Rough figures, taken from calculations and perturbed at random

approximate HSE06 predicts that the Ca_Al-Zr_Al pair in wurtzite AlN has an energy lowering upon pairing, Ca_Al(0) + Zr_Al(+1) → Ca_Al–Zr_Al(+1) of -0.4 eV. approximate HSE06 gives a vacancy of Hf next to interstitial H in polar orthorhombic HfO2 (remark: the host may rearrange around v_Hf–H_i(0); v_Hf(0) can rearrange into a lower defect; the host may rearrange around v_Hf(0); v_Hf can rearrange into a lower defect) a charge-neutral pair binding energy of 5.96 eV. approximate HSE06 gives a nearest-neighbor pair of Ge on the Si site and Ge at a Si site in 4H-SiC a E_B (neutral) of -0.19 eV. approximate HSE06 gives the first-neighbour pair formed by a single Cl atom replacing O and La substituting for Al in sapphire (Al2O3) a charge-neutral pair binding energy of 0.6 eV. approximate HSE06 gives the Bi_Si-Sn_Si complex in diamond cubic Si a binding energy, neutral complex from neutral partners of -0.38 eV. approximate HSE06 gives Ge in place of one Ga atom beside C substituting for Ga in wurtzite GaN (P63mc) a binding energy, neutral complex from neutral partners of 0.83 eV. approximate HSE06 predicts that Li at a Zn site beside an Al atom occupying a Zn site in InGaZnO4 (P2/m) (an ordered alloy) has a binding energy (positive if they attract) (Al_Zn(+1) + Li_Zn(-1) → Al_Zn–Li_Zn(0)) of 0.73 eV. approximate HSE06 predicts that the Y_Zr substitutional defect immediately neighbouring Ta on the Zr sublattice in monoclinic ZrO2 (P21/c) has an energy released by the reaction Ta_Zr(0) + Y_Zr(-1) → Ta_Zr–Y_Zr(-1) of 0.13 eV. approximate HSE06 predicts that calcium on the yttrium site next to a hydrogen interstitial in cubic Y2O3 (Ia-3) has a binding energy evaluated at the conduction band's bottom of -0.21 eV. approximate HSE06 predicts that C in place of one O atom paired with a Mg atom occupying a Si site in α-quartz SiO2 (remark: the host may rearrange around Mg_Si(0)) has a binding energy (positive if they attract) (between neutral defects) of 4.98 eV. approximate HSE06 predicts that Mg on Ga's site next to Mg on Ga's site in beta-Ga2O3 (C2/m) has a neutral-state association energy of -0.18 eV. approximate HSE06 gives Si on As's site next to a vacancy of As in zinc-blende BAs (remark: Si_As–v_As(-2) can rearrange into a lower defect; v_As(-1) can rearrange into a lower defect) a binding energy (positive if they attract) (Fermi level at the conduction band's bottom) of -0.59 eV.